crystal; symmetry; system; method; remark; transition level above valence band (0/-1) [eV]
Ba3Zr2O7; #139; Nb on the Zr site; ML-hybrid DFT (HSE06); further charges may be stable; 4.45